Predictions of a model fitted to DFT for possibly hypothetical materials (not first-principles results):

## film of Ir(001) on 4H-type SiC(10$\bar{1}$0)
ML-r2SCAN+rVV10 with HSE06 band edges results
electron barrier: 1.91 eV